Task: estimate the ML-DD-RSH-CAM result for a Ce vacancy in LiCeClF₄ (C2/m) (remark: further charges may be stable).
Answer: (−/0) defect level above the top of the valence band 2.40 eV